Surrogate-model predictions

compound  functional  remark  work of separation [J/m²]
Ag2BaSnS4(001) [I222]/HfO2(100) [Pca21] stack  surrogate r2SCAN+rVV10  -  0.74
TiAl3(101) [I4/mmm]/SnTe(111) [Fm-3m] stack  surrogate r2SCAN+rVV10  this method failed a lab check: work of separation  1.51
HoTl(110) [Pm-3m]/HfO2(100) [Pca21] stack  surrogate r2SCAN+rVV10  this method failed a lab check: work of separation  1.71
Pd3Sn(100) [Pm-3m]/YSi(010) [Cmcm] stack  surrogate r2SCAN+rVV10  -  3.18
MgCu2(110) [Fd-3m]/CuI(110) [F-43m] stack  surrogate r2SCAN+rVV10  this method failed a lab check: work of separation  1.28
Fm-3m LaS(100) on Fdd2 Sr3As4(110)  surrogate r2SCAN+rVV10  this method failed a lab check: work of separation  0.95
CoSi2(110) [Fm-3m]/PtO2(010) [Pnnm] stack  surrogate r2SCAN+rVV10  this method failed a lab check: work of separation  4.24
Fm-3m PrH2(111) on Im-3m Nb(111)  surrogate r2SCAN+rVV10  -  2.39
Cd(0001) on top of Ca-ended CaZrO3(010)  surrogate r2SCAN+rVV10  this method failed a lab check: a work of adhesion's change between two substrates  0.71
Bi2Ir2O7(111) [Fd-3m]/Cd2GeAs4(100) [Pnma] stack  surrogate r2SCAN+rVV10  this method failed a lab check: work of separation  1.54
Au(001) on top of SrO-ended SrTiO3(001)  surrogate r2SCAN+rVV10  this method failed a lab check: a work of adhesion's change between two substrates  0.85
P6/mmm MgB2(10-10) on P-3m1 SrZn2P2(0001)  surrogate r2SCAN+rVV10  this method failed a lab check: work of separation  1.88
Ni2Ge(100) [Pnma]/LaNi2(100) [Fd-3m] stack  surrogate r2SCAN+rVV10  -  3.04
LuPO4(100) [I41/amd]/YCuO2(10-10) [P63/mmc] stack  surrogate r2SCAN+rVV10  -  0.74
Cu3PSe4(010) [Pmn21]/C(110) [Fd-3m] stack  surrogate r2SCAN+rVV10  -  1.9
HoRh(100) [Pm-3m]/NbSb2(10-1) [C2/m] stack  surrogate r2SCAN+rVV10  -  2.72